Within ML-r2SCAN, NaFeMoO5 [C2/c] is found to have an electron band mass of 2.38 m₀. B4O3N2 [Cm] was studied in ML-r2SCAN, where its electron band mass equals 0.73 m₀. Within ML-r2SCAN+U, SrCa2Sn3O9 [R3] is found to have an electron band mass of 0.36 m₀. Within ML-r2SCAN, ordered Rb0.75K0.25AlF4 [P-4] is found to have an electron band mass of 0.57 m₀. Within ML-r2SCAN, CaPdAs2O7 [P2_13] is found to have an electron band mass of 11.3 m₀. Within ML-r2SCAN+U, NiPdO3 [R-3] is found to have an electron band mass of 2.9 m₀. Ca2Cr3O8 [P6_3mc] was studied in ML-r2SCAN+U, where its electron band mass equals 6.6 m₀. Sr2HgI4 [R-3m] was studied in ML-r2SCAN+rVV10, where its electron band mass equals 0.78 m₀.